Machine-learned estimates follow: all values approximate what the named method would give, and none is a calculation or measurement. Some random noise has been added.

The binding energy (cost of moving the two defects far apart, all species neutral) that ML-HSE06 assigns to one B atom in an interstitial position immediately neighbouring Re on the Si sublattice in SiGe, ordered as zinc blende (the real alloy is random) is 2.7 eV.
For a single Hf atom replacing Zr adjacent to one C atom in place of a host O atom in ZrO2 (P21/c), the binding energy (separated minus paired, all defects neutral) expected from ML-HSE06 is -0.3 eV.
Method: ML-r2SCAN; property: segregation energy per atom (most stable interface position minus a position inside the semiconductor); structure: one Ni atom in an interstitial position at the interface of amorphous La2O3 on Ge(001) (remark: an idealized interface; a learned potential made the glass); value: -0.95 eV.
The short answer is that the ML-HSE06 pair binding energy for one Zr atom in an interstitial position in the first coordination shell of the Re-on-Al substitution in wurtzite AlN (remark: all defects neutral) is 2.5 eV.
Checked the ML-r2SCAN dopant segregation energy (positive if the dopant prefers the semiconductor interior to every interface site) for an extra B atom between lattice sites at the interface that Si3Ge(001) forms with amorphous Al0.5Ca0.5O0.91N0.23 (remark: an idealized interface; a learned potential made the glass) and got -3.7 eV.
Question: For a layer of Sn(100) on a substrate of scheelite-type HfGeO4(001) with F at 2.1 atoms per nm² sandwiched between them (remark: this method failed a lab check: a work of adhesion's change between two substrates), what is the work of separation in ML-r2SCAN+rVV10? Answer: 0.67 J/m2.
Estimated pairwise binding energy for the N interstitial directly beside Ti on the In sublattice in InGaAs2 (remark: all defects neutral) (ML-HSE06): about 2.3 eV.
ML-HSE06 | the As-on-Ge substitution with the Sr_Ge substitutional defect as its nearest neighbour in Ge | neutral complex binding energy | 1.5 eV
The short answer is that the ML-HSE06 sequential binding energy (energy with which the preformed neutral cluster holds one further neutral interstitial) for the vanadium interstitial trapped by a monovacancy with four Mg substituted in its first shell in germanium is 2.2 eV.
